K$_{4}$Pd(SiO$_{4}$)$_{2}$ (P-1)
functional: ML-HSE
predicted E$_{g}$^SOC: 3.1 eV

SiPdPtZn (I-4m2)
functional: ML-r²SCAN
predicted E$_{g}$^SOC: 0.0 eV

SrNd3Te4 (Pm-3m)
functional: ML-r²SCAN
remark: 4f levels left out
predicted E$_{g}$^SOC: 0.0 eV

HgZnBr4 (P-4m2)
functional: ML-HSE
predicted E$_{g}$^SOC: 2.9 eV

BaLuAgSe$_{2}$S (Cmcm)
functional: ML-HSE
predicted E$_{g}$^SOC: 2.1 eV

calcium vanadium gold nitride Ca$_{2}$VAuN (P4/mmm)
functional: ML-r²SCAN
predicted E$_{g}$^SOC: 0.0 eV

AuGaSb (P21/c)
functional: ML-r²SCAN
predicted E$_{g}$^SOC: 0.0 eV

lead tin bromide Pb$_{3}$SnBr$_{8}$ (P-3)
functional: ML-r²SCAN+rVV10
predicted E$_{g}$^SOC: 2.2 eV

niobium telluride NbTe$_{3}$ (Cmcm)
functional: ML-HSE
predicted E$_{g}$^SOC: 0.0 eV

K2Na2ZnAs2 (R-3m)
functional: ML-HSE
predicted E$_{g}$^SOC: 1.2 eV

Al$_{3}$Cr$_{2}$Bi$_{5}$Sb$_{6}$O$_{9}$ (P2$_{1}$)
functional: ML-HSE
predicted E$_{g}$^SOC: 0.2 eV

strontium iridium fluoride SrIrF$_{6}$ (R-3)
functional: ML-r²SCAN
predicted E$_{g}$^SOC: 0.5 eV